# ML estimates for possibly hypothetical materials (not first-principles results)

formula & space group & method & integrated IR intensity (strongest peak) [km/mol] \\
\hline
SnAlSi5O2N7 & P1, No. 1 & ML-r²SCAN & 2432 \\
RbCeHfS4 & P21, No. 4 & ML-r²SCAN+rVV10 and HSE06 & 683 \\
TaO(SO4) & P-1, No. 2 & ML-r²SCAN & 2322 \\
Ta3InTeO12 & P21, No. 4 & ML-r²SCAN & 2464 \\
Al2SbAs & I-42d & ML-r²SCAN+rVV10 and r²SCAN & 594 \\
Mg2ZnHg3S6 & Fmm2, No. 42 & ML-r²SCAN & 725 \\
Tl2SnGe3O9 & P63/m & ML-r²SCAN & 2857 \\
PbTiF5 & C2/c & ML-r²SCAN+U and HSE06 & 893 \\
Sr6Ho3In3Ga4Se21 & P21/c, No. 14 & ML-r²SCAN+rVV10 and r²SCAN & 631 \\
Y3Sc3Be2Al6O20 & P-1, No. 2 & ML-r²SCAN & 2708 \\
CaGa2S2O2 & I-42m, No. 121 & ML-r²SCAN & 1148 \\
Cs3RbTl4O8 & P-1, No. 2 & ML-r²SCAN & 1582 \\
GdLuScH3O3 & P4/n, No. 85 & ML-r²SCAN & 3717 \\
SrBiF6 & R-3, No. 148 & ML-r²SCAN and HSE06 & 833 \\
RaSrMnTe3 & Pnma, No. 62 & ML-r²SCAN+rVV10 and HSE06 & 171 \\
Ag4HfSe4 & I-42m, No. 121 & ML-r²SCAN+rVV10 and r²SCAN & 283 \\
Pr5Mn5Si3Ge2O25 & Pm, No. 6 & ML-r²SCAN+U and HSE06 & 2403 \\
AgVSO2F6 & P21/c, No. 14 & ML-r²SCAN & 739 \\
Cu2GeO4 & Fddd, No. 70 & ML-r²SCAN & 1008 \\
Zn2CoAsO6 & C2/c, No. 15 & ML-r²SCAN+U and HSE06 & 1283 \\
SrY8Mg3O16 & P1 & ML-r²SCAN & 2329 \\
DyCuRe2O8 & P-1, No. 2 & ML-r²SCAN & 2222 \\
Li3Dy2YV2O11 & Fmm2, No. 42 & ML-r²SCAN & 2210 \\
MnSb8H10C5O6 & P2/c, No. 13 & ML-r²SCAN+rVV10 and HSE06 & 1734 \\
Rb2Te2 & P-62m, No. 189 & ML-r²SCAN+rVV10 and r²SCAN & 50 \\
FeSb3(AsO4)6 & R3, No. 146 & ML-r²SCAN+U and HSE06 & 5150 \\
AlO2 & C2/m & ML-r²SCAN & 564 \\
As2Se2O9 & Cc, No. 9 & ML-r²SCAN & 1830 \\
CaFe10O16 & C2221, No. 20 & ML-r²SCAN+U and HSE06 & 3913 \\
Sr2CaAs2 & Cmc21, No. 36 & ML-r²SCAN+rVV10 and r²SCAN & 258 \\
SrCo(SeO4)2 & R-3, No. 148 & ML-r²SCAN+U and HSE06 & 1959 \\
CdCo3Ni2F12 & P21/c, No. 14 & ML-PBEsol+U & 747 \\